Estimated by a model fitted to DFT

crystal	functional	remark	result
Pm-3m Ni3Ge(110) on Fd-3m Bi2Ir2O7(110)	estimated r2SCAN+rVV10	-	separation work 3.11 J m-2
Pb (111) on an antifluorite-structured Na2O (110) substrate	estimated r2SCAN+rVV10	this method failed a lab check: a work of adhesion's change between two substrates	ideal work of separation (W_sep) 0.82 J m-2
film of P4_2/mnm TaO2 (110) on Fm-3m Ag (100)	estimated r2SCAN+rVV10	-	separation work 1.08 J m-2
film of Fm-3m Rh (110) on Pmmn RuB2 (110)	estimated r2SCAN+rVV10	-	separation work 4.32 J m-2
film of P6_3/mcm Hf5Si3 (10-10) on Pmmn RuB2 (110)	estimated r2SCAN+rVV10	-	separation work 4.7 J m-2
film of Pnma SrZrO3 (001) on Pm-3m ScF3 (110)	estimated r2SCAN+rVV10	-	separation work 2.29 J m-2
Fd-3m TiW(100) [bcc (100)] on P63/mmc AuSn(10-11)	estimated r2SCAN+rVV10	-	separation work 3.42 J m-2
film of P6/mmm CoSn (10-10) on I4/mcm Ni2B (101)	estimated r2SCAN+rVV10	-	separation work 3.51 J m-2
R-3c LaAlO3(01-12) on Cmcm Gd3NbO7(010)	estimated r2SCAN+rVV10	-	separation work 3.07 J m-2
film of Fm-3m NbN (100) on P6/mmm ScB2 (0001)	estimated r2SCAN+rVV10	-	separation work 3.79 J m-2
film of F-43m ScPtSb (110) on P2_1/c LaTaO4 (001)	estimated r2SCAN+rVV10	-	separation work 1.38 J m-2
film of P6_3/mmc RhTe (10-10) on P6_3/mmc Zr (0001)	estimated r2SCAN+rVV10	-	separation work 3.26 J m-2
film of P6_3/mmc Cd (10-10) on Cmcm VB (111)	estimated r2SCAN+rVV10	-	separation work 2.11 J m-2
Fd-3m LaRu2(111) on Pnma GdGaO3(110)	estimated r2SCAN+rVV10	this method failed a lab check: work of separation	separation work 2.49 J m-2
I4/mcm W2B(101) on I41/amd YSi2(001)	estimated r2SCAN+rVV10	-	separation work 4.23 J m-2
film of Pnma NiSi (001) on P-42_1c Pd4S (001)	estimated r2SCAN+rVV10	-	separation work 4.17 J m-2
film of P6/mmm NbB2 (10-11) on P-62m SrAs (10-10)	estimated r2SCAN+rVV10	this method failed a lab check: work of separation	separation work 1.74 J m-2
film of I4/mcm Pt3Ge (101) on P6_3/mmc WSe2 (0001)	estimated r2SCAN+rVV10	this method failed a lab check: work of separation	separation work 0.99 J m-2
Pnma LaYO3(100) on R-3m B6P(10-11)	estimated r2SCAN+rVV10	-	separation work 2.62 J m-2
film of P6_3/mmc Ti2GaN (0001) on Fd-3m LuRh2 (100)	estimated r2SCAN+rVV10	-	separation work 4.58 J m-2
film of Cmcm HfGe2 (001) on I-42d ZnSnSb2 (110)	estimated r2SCAN+rVV10	this method failed a lab check: work of separation	separation work 1.08 J m-2
film of P4/mmm BaNb4O6 (001) on P6_3/mmc MoSe2 (0001)	estimated r2SCAN+rVV10	this method failed a lab check: work of separation	separation work 0.78 J m-2
film of Pm-3m HoRh (111) on P-3m1 Tm2O2S (0001)	estimated r2SCAN+rVV10	this method failed a lab check: work of separation	separation work 1.83 J m-2
Li(110) on Mo2N(100) (anti-anatase structure)	estimated r2SCAN+rVV10	this method has passed no lab check, and failed one on pairs that react	ideal work of separation (W_sep) 2.32 J m-2
film of I4/mmm NbPd3 (101) on Pnna SnWO4 (010)	estimated r2SCAN+rVV10	this method failed a lab check: work of separation	separation work 2.81 J m-2
film of Fm-3m Rb2O (110) on C2/m BiSe2 (100)	estimated r2SCAN+rVV10	-	separation work 1.18 J m-2
film of P6_222 NbGe2 (10-10) on Pnma Ni3B (010)	estimated r2SCAN+rVV10	-	separation work 4.03 J m-2
Ti (0001) on a rhenium trioxide-structured ReO3 (110) substrate	estimated r2SCAN+rVV10	this method has passed no lab check, and failed one on pairs that react	ideal work of separation (W_sep) 5.16 J m-2
RuAl (110) on an orthorhombic perovskite-structured NaTaO3 (120) substrate	estimated r2SCAN+rVV10	this method failed a lab check: a work of adhesion's change between two substrates	ideal work of separation (W_sep) 1.15 J m-2
P63/m Ba4Ta2O9(10-10) on R-3m CuInO2(11-20)	estimated r2SCAN+rVV10	-	separation work 0.77 J m-2
film of Pm-3m Ni3Si (110) on P4_132 Ta3Al2C (100)	estimated r2SCAN+rVV10	-	separation work 5.11 J m-2
film of R-3c LaCuO3 (11-20) on Fd-3m Si (110)	estimated r2SCAN+rVV10	this method failed a lab check: work of separation	separation work 4.53 J m-2